All results below come from a machine-learned surrogate that estimates what the named method would give; none is a calculation or measurement. Some random noise has been added.

In surrogate r2SCAN+rVV10, the impurity-modified work of separation associated with the Pd(001)-on-Si3N4(0001) (β-silicon nitride structure) interface carrying sulfur at an areal density of 4.0 nm^-2 (remark: this method failed its lab check) is 1.1 J m-2.
For the V(110)-on-LaInO3(100) (orthorhombic perovskite structure) interface carrying 10.6 atoms of phosphorus per square nanometre (remark: this method failed a lab check: a work of adhesion's change between two substrates), surrogate r2SCAN+rVV10 gives the impurity-modified work of separation as 1.27 J m-2.
Note on the TiAl(101)/HfO2(101) (tetragonal zirconia structure) interface after the addition of 7.8e14 atoms/cm² of boron (remark: this method failed a lab check: a work of adhesion's change between two substrates): work of adhesion (energy per area to part the interface into relaxed surfaces, leaving the impurity where the energy is lower) with surrogate r2SCAN+rVV10 is about 1.67 J m-2.
Result for NiAl(110)/Sc-ended ScB2(11-21) (aluminium diboride structure) with 3.6e14 atoms/cm² of zirconium between film and substrate (remark: this method has passed no lab check, and failed one on pairs that react), surrogate r2SCAN+rVV10 level, relaxed separation energy per unit area: 3.2 J m-2.
The value we adopt for the surrogate r²SCAN work of separation after relaxation of Cd(0001) in contact with B-ended HfB2(0001) (aluminium diboride structure) across an interface containing 3.9 atoms/nm² of hydrogen (remark: not checked against measurements) is 0.7 J m-2.
With exchange and correlation described by surrogate r2SCAN+rVV10, the work of separation after relaxation for an interface holding chlorine at 7.3 atoms per nm² between TiN(001) and HfSi(111) (FeB structure) (remark: this method has passed no lab check, and failed one on pairs that react) is 0.92 J m-2.
In surrogate r2SCAN+rVV10, the relaxed work of separation (cost per unit area of detaching the film, with the impurity on the more favourable face) associated with a film of Ir(111) on GaN(10-10) (wurtzite structure) with an amount of oxygen equivalent to 1/3 ML at the interface (remark: this method failed its lab check) is 1.2 J m-2.
For a system consisting of Ag(001) bonded to HfGeO4(001) (scheelite structure) with oxygen at an areal density of 7.7 nm^-2 in between (remark: not checked against measurements), the surrogate r²SCAN relaxed work of adhesion is 0.37 J m-2.
Our surrogate r2SCAN+rVV10 estimate of the relaxed film-substrate work of separation for the Ir(001)/LiYF4(112) (scheelite structure) stack with 1/4 ML of silicon between the layers (remark: this method failed a lab check: a work of adhesion's change between two substrates) is about 0.5 J m-2.
The surrogate r2SCAN+rVV10 value of the work of adhesion (energy per area to part the interface into relaxed surfaces, leaving the impurity where the energy is lower) for the interface between Sn(100) and HfGeO4(001) (scheelite structure) containing magnesium at an areal density of 6.4 nm^-2 (remark: this method failed a lab check: a work of adhesion's change between two substrates) is 1.4 J m-2.
For the interfacial work of separation (both surfaces relaxed, impurity retained by the one that binds it more strongly) of the Au(111)/MoB(112) (α-MoB structure) junction incorporating a sheet density of 9.5e14 boron atoms per cm² (remark: not checked against measurements), surrogate r²SCAN yields 1.5 J m-2.
Within the surrogate r2SCAN+rVV10 approximation, the work of separation after relaxation for a film of Ni(001) on TiN(001) (rock salt structure) with chromium at an areal density of 5.0 nm^-2 at the interface (remark: this method has passed no lab check, and failed one on pairs that react) takes the value 3.7 J m-2.
For the interface between Cu(111) and MoO3(100) (molybdite structure) containing sulfur at an areal density of 10.4 nm^-2 (remark: this method failed a lab check: a work of adhesion's change between two substrates), the surrogate r2SCAN+rVV10 relaxed work of adhesion is 0.2 J m-2.
